{"compound": "ordered TiPtSn0.5Si0.5", "space_group": "Pm, monoclinic", "system": "P_Si center", "method": "ML-DD-RSH-CAM", "remark": "further charges may be stable", "transition level above valence band (+1/0) [eV]": 1.26}
{"compound": "Zn2SnGeAs4", "space_group": "C2/c", "system": "Ge vacancy", "method": "ML-r2SCAN with HSE06 band edges", "remark": "further charges may be stable", "transition level above valence band (+1/0) [eV]": 0.11}
{"compound": "SrLa2O4", "space_group": "Pnma", "system": "Li on Sr's site", "method": "ML-HSE06", "remark": "further charges may be stable", "transition level above valence band (+1/0) [eV]": 0.58}
{"compound": "LiCuZnSnTe4", "space_group": "I-4, tetragonal", "system": "Sb_Sn center", "method": "ML-HSE06", "remark": "further charges may be stable", "transition level above valence band (+1/0) [eV]": 0.43}
{"compound": "BaPdS2", "space_group": "Cmcm, orthorhombic", "system": "Cu_Pd center", "method": "ML-r2SCAN+rVV10 with HSE06 band edges", "remark": "further charges may be stable", "transition level above valence band (+1/0) [eV]": 0.44}
{"compound": "C2O3", "space_group": "R-3c, rhombohedral", "system": "Al_C center", "method": "ML-r²SCAN", "remark": "further charges may be stable", "transition level above valence band (+1/0) [eV]": 1.73}
{"compound": "sinoite (Si2ON2)", "system": "C_N center", "method": "ML-HSE06", "remark": "further charges may be stable", "transition level above valence band (+1/0) [eV]": 0.11}
{"compound": "In4SnSe7", "space_group": "Pc, monoclinic", "system": "In_Sn center", "method": "ML-r2SCAN+rVV10 with HSE06 band edges", "remark": "further charges may be stable", "transition level above valence band (+1/0) [eV]": 1.01}
{"compound": "Pt3Sn4Se4", "space_group": "P1, triclinic", "system": "Li_i center", "method": "ML-r2SCAN+rVV10 with HSE06 band edges", "remark": "further charges may be stable", "transition level above valence band (+1/0) [eV]": 0.41}
{"compound": "CaO", "space_group": "Pccn, orthorhombic", "system": "Pr_Ca center", "method": "ML-r2SCAN with HSE06 band edges", "remark": "further charges may be stable; 4f levels left out", "transition level above valence band (+1/0) [eV]": 5.15}
{"compound": "MgCaTe2", "space_group": "R-3m, rhombohedral", "system": "Te_Ca center", "method": "ML-r2SCAN+rVV10 with HSE06 band edges", "remark": "further charges may be stable", "transition level above valence band (+1/0) [eV]": 0.52}
{"compound": "ordered CuGa0.5Al0.5O2", "space_group": "P-3m1, trigonal", "system": "Zr_Al center", "method": "ML-HSE06", "remark": "further charges may be stable", "transition level above valence band (+1/0) [eV]": 2.67}
{"compound": "Li8PbO6", "space_group": "R-3, rhombohedral", "system": "Cl_O center", "method": "ML-r2SCAN with HSE06 band edges", "remark": "further charges may be stable", "transition level above valence band (+1/0) [eV]": 3.40}
{"compound": "SrMgAsF", "space_group": "P4/nmm, tetragonal", "system": "As_F center", "method": "ML-r2SCAN with HSE06 band edges", "remark": "further charges may be stable", "transition level above valence band (+1/0) [eV]": 0.87}
{"compound": "MgMoO4", "space_group": "P2/c, monoclinic", "system": "H_i center", "method": "ML-DD-RSH-CAM", "remark": "further charges may be stable", "transition level above valence band (+1/0) [eV]": 3.71}
{"compound": "Mg5Ta4O15", "space_group": "P1, triclinic", "system": "N_O center", "method": "ML-HSE06", "remark": "further charges may be stable", "transition level above valence band (+1/0) [eV]": 1.56}